Estimates, from a fitted model

For each compound: ML-estimated Debye temperature [kelvin]; ML-estimated thermal conductivity k [W/(cm K)]; ML-estimated temperature of fusion [kelvins]; ML-estimated volume per atom V₀ [Å³]
SrNd1.4Pr0.6CoO5 379, 0.0167, 2031, 14.08
Ga6FeNi 365, 0.089, 916, 15.75
Pb(CrIn)6 (P6/mmm, #191) 273, 0.0234, 1167, 18.87
CrFeGe0.08As0.92 (Pnma, #62) 405, 0.0387, 1401, 13.09
NbSeO 259, 0.0453, 1577, 17.51
Cs0.06Na0.94Bi (P4/mmm, #123) 136, 0.261, 748, 30.1
Mg2Ru2O7 589, 0.064, 1580, 10.61
MgCu3Ir4O12 389, 0.061, 1483, 10.42
MoZn2 406, 0.188, 1471, 14.52
Sr0.99Eu0.01PtSi3 354, 0.228, 1563, 18.46
Sr2CuSe0.4W0.6O6 378, 0.0205, 1735, 12.48
Ti4Ru2O (Fd-3m, #227) 399, 0.0474, 1921, 13.67
Lu2Sn17 178, 0.211, 667, 26.3
BaTeSe3 (Pnma, #62) 177, 0.0057, 991, 31.2
CeY2Ir 162, 0.0121, 1329, 27.3
Cs3P 108, 0.00492, 752, 43.2
ZrPPt3 240, 0.070, 1680, 15.77
Ga8Cu5 (I-43m, #217) 338, 0.54, 687, 15.07
BaPdGe (P63/mmc) 203, 0.0486, 1377, 26.1
RhN3 548, 0.372, 1047, 9.75
Cs2K12Fe3P4O16 282, 0.0102, 1077, 18.45
Yb0.799Eu0.141Cr4Sb12.07 (Im-3) 250, 0.0159, 1166, 23.5
CaInF5 333, 0.0273, 1238, 14.66
Ta3Ir 330, 0.256, 2940, 16.82
PrNiGeRu 267, 0.104, 1505, 17.94
W4Pd3Ge16 359, 0.107, 1247, 16.19
K3GaTe3 147, 0.0081, 917, 38.2
Al2Co3Si3 585, 0.482, 1562, 12.81
SrAl0.7Ga0.3Ge 278, 0.110, 1325, 25.1
YZn2BiS2O2 266, 0.0166, 1419, 17.77
ZrP1.78S0.22 487, 0.067, 1770, 17.17
LaRh3B1.8Si0.2 479, 0.205, 2075, 13.86